Estimates from a network trained on simulations:

With ML-r2SCAN+rVV10, we obtain for monoclinic CdAsS$_2$H (C2/m) (calculated at 300 K) a median lifetime of the phonons responsible for heat conduction of 10 ps.

Calculations on Zn2Ga3Ge6Au3 (P63mc) with ML-DFT-r2SCAN yield an imaginary dielectric function ε$_2$ (interband only) at 2 eV of 23.

Calculations on Pd(111) on LaB6(111) (calcium hexaboride structure) with ML-r2SCAN+rVV10 (remark: this method failed a lab check) yield a W$_{ad}$ (capped at 2γ_metal) of 3.0 J m-2.

Calculations on rhombohedral KSmO$_2$ (R$\bar{3}$m) with ML-r2SCAN shifted to the HSE06 gap yield an optical absorption coefficient for vertical transitions at a wavelength of 589 nm of 0 per μm.